Predictions of a model fitted to DFT:

## Fe2TaAl (space group I-42d)
ML-r2SCAN meta-GGA results
predicted band gap Eg: 0.55 eV

## Cu₂CrTi₃S₈ (space group P2, no. 3)
ML-r2SCAN meta-GGA results
predicted band gap Eg: 0.00 eV